Estimates for ideal, clean interfaces

* Fm-3m Ag(111) on Pnna BiNbO4(100): estimated r²SCAN+rVV10 (remark: this method failed a lab check: work of separation) W_sep 0.81 J/m2
* CaS(100) on top of CoAsS(010): estimated r²SCAN+rVV10 W_sep 0.74 J/m2
* Pt₂Si(100) on top of Mg₂NF(101): estimated r²SCAN+rVV10 (remark: this method failed a lab check: work of separation) W_sep 1.28 J/m2
* Fm-3m Rh2P(110) on Cmce CoGe2(201): estimated r²SCAN+rVV10 W_sep 2.89 J/m2
* PdTe₂(0001) on top of NbGe₂(101̄1): estimated r²SCAN+rVV10 W_sep 1.55 J/m2
* Sc₅Ge₃(101̄0) on top of TaMoN(001): estimated r²SCAN+rVV10 W_sep 2.15 J/m2
* Tc(0001) on top of Pd₃S(001): estimated r²SCAN+rVV10 W_sep 3.29 J/m2
* Zr₂InN(101̄0) on top of Si(111): estimated r²SCAN+rVV10 (remark: this method failed a lab check: work of separation) W_sep 2.23 J/m2